At the ML-r2SCAN with HSE06 band edges level, Mg-site Li (LiMg) in Mg$_2$(BO$_3$)F (space group #62) (remark: further charges may be stable) shows a transition level above valence band (0/-1) of 1.96 eV.
According to ML-DFT-HSE06, Zn-site Li (LiZn) in chalcopyrite ZnSnSb$_2$ (remark: further charges may be stable) has a transition level above valence band (0/-1) of 0.02 eV.
According to ML-DFT-HSE06, a native O interstitial ($\mathrm{O_{i}}$) in NaVO$_3$ (space group #2) (remark: further charges may be stable) has a transition level above valence band (0/-1) of 3.07 eV.
According to ML-r2SCAN with HSE06 band edges, Li vacancy in Li3Cu3P2Se8 (space group P1) (remark: further charges may be stable) has a transition level above valence band (0/-1) of 0.20 eV.
According to ML-r2SCAN with HSE06 band edges, a missing In atom (VIn) in InAl$_3$Te$_6$ (space group #144) (remark: further charges may be stable) has a transition level above valence band (0/-1) of 0.47 eV.
At the ML-DFT-HSE06 level, Ga-site Mg (MgGa) in Ga$_2$Se$_5$ (space group #58) (remark: further charges may be stable) shows a transition level above valence band (0/-1) of 0.25 eV.
At the ML-r2SCAN+rVV10 with HSE06 band edges level, O-site N (NO) in PrOCl (space group #129) (remark: further charges may be stable; 4f levels left out) shows a transition level above valence band (0/-1) of 2.17 eV.
At the ML-r2SCAN with HSE06 band edges level, Ni on Zn's site in Zn3TeS2 (space group Cc) (remark: further charges may be stable) shows a transition level above valence band (0/-1) of 1.69 eV.
At the ML-DFT-HSE06 level, Al-site Si (SiAl) in Ca$_3$Al$_2$As$_4$ (space group #15) (remark: further charges may be stable) shows a transition level above valence band (0/-1) of 1.43 eV.
According to ML-DFT-HSE06, O-site N (NO) in CuSc$_2$O$_4$ (space group #13) (remark: further charges may be stable) has a transition level above valence band (0/-1) of 1.68 eV.
According to ML-r2SCAN+rVV10 with HSE06 band edges, As-site Se (SeAs) in Sr$_3$As$_3$P (space group #43) (remark: further charges may be stable) has a transition level above valence band (0/-1) of 0.86 eV.
At the ML-DFT-HSE06 level, a missing Au atom (VAu) in SrAu$_4$O$_7$ (space group #15) (remark: further charges may be stable) shows a transition level above valence band (0/-1) of 1.47 eV.
According to ML-r2SCAN with HSE06 band edges, Li on Ca's site in Ca2SiO4 (space group P21/c) (remark: further charges may be stable) has a transition level above valence band (0/-1) of 1.42 eV.
According to ML-DFT-HSE06, S-site N (NS) in AlPS$_4$ (space group #112) (remark: further charges may be stable) has a transition level above valence band (0/-1) of 1.15 eV.
At the ML-DD-RSH-CAM level, Bi-site Te (TeBi) in Na$_3$BiO$_3$ (space group #217) (remark: further charges may be stable) shows a transition level above valence band (0/-1) of 4.63 eV.
At the ML-r2SCAN with HSE06 band edges level, P-site C (CP) in Rb$_4$AsP$_3$F$_{24}$ (space group #166) (remark: further charges may be stable) shows a transition level above valence band (0/-1) of 3.57 eV.
At the ML-r2SCAN with HSE06 band edges level, Fe on Zn's site in MgZn3O4 (space group Cm) (remark: further charges may be stable) shows a transition level above valence band (0/-1) of 3.87 eV.
At the ML-DFT-HSE06 level, In on Se's site in AgInSe2 (space group I-42d) (remark: further charges may be stable) shows a transition level above valence band (0/-1) of 1.12 eV.
According to ML-r2SCAN+rVV10 with HSE06 band edges, N-site P (PN) in C$_6$H$_5$BrN$_2$ (space group #14) (remark: further charges may be stable) has a transition level above valence band (0/-1) of 3.36 eV.
According to ML-DFT-HSE06, Sr-site Mg (MgSr) in SrCaCdP$_2$ (space group #36) (remark: further charges may be stable) has a transition level above valence band (0/-1) of 1.70 eV.
At the ML-r2SCAN with HSE06 band edges level, a Sc antisite on the La site (ScLa) in La$_2$CuScS$_5$ (space group #36) (remark: further charges may be stable) shows a transition level above valence band (0/-1) of 1.48 eV.
According to ML-DFT-HSE06, a missing Au atom (VAu) in Au$_2$ZrTe$_3$ (space group #12) (remark: further charges may be stable) has a transition level above valence band (0/-1) of 0.00 eV.
According to ML-r2SCAN with HSE06 band edges, Fe on Rb's site in Rb5InO4 (space group Pbca) (remark: further charges may be stable) has a transition level above valence band (0/-1) of 3.37 eV.
At the ML-DFT-HSE06 level, O-site H (HO) in ThHfSnO$_6$ (space group #33) (remark: further charges may be stable) shows a transition level above valence band (0/-1) of 4.34 eV.
According to ML-DFT-HSE06, Sr-site Li (LiSr) in SrCuScSe$_2$S (space group #63) (remark: further charges may be stable) has a transition level above valence band (0/-1) of 0.01 eV.
According to ML-DFT-r2SCAN, Ti on Si's site in SiC (space group P63mc) (remark: further charges may be stable) has a transition level above valence band (0/-1) of 2.99 eV.
According to ML-r2SCAN+rVV10 with HSE06 band edges, Ga-site Ca (CaGa) in In$_2$GaF$_5$ (space group #15) (remark: further charges may be stable) has a transition level above valence band (0/-1) of 0.94 eV.
According to ML-r2SCAN with HSE06 band edges, a missing Zr atom (VZr) in LiZr$_2$AlPd$_2$Pb (space group #1) (remark: further charges may be stable) has a transition level above valence band (0/-1) of 0.24 eV.
According to ML-DFT-HSE06, a native O interstitial ($\mathrm{O_{i}}$) in Sr$_2$In$_2$O$_5$ (space group #46) (remark: further charges may be stable) has a transition level above valence band (0/-1) of 0.77 eV.
According to ML-r2SCAN+rVV10 with HSE06 band edges, S-site N (NS) in Ag$_3$TaS$_4$ (space group #215) (remark: further charges may be stable) has a transition level above valence band (0/-1) of 0.80 eV.
According to ML-DD-RSH-CAM, a missing Te atom (VTe) in Cu$_2$Ga$_2$TeS$_3$ (space group #5) (remark: further charges may be stable) has a transition level above valence band (0/-1) of 1.76 eV.
According to ML-DFT-HSE06, a native F interstitial ($\mathrm{F_{i}}$) in BaZnSnF$_6$ (space group #143) (remark: further charges may be stable) has a transition level above valence band (0/-1) of 1.30 eV.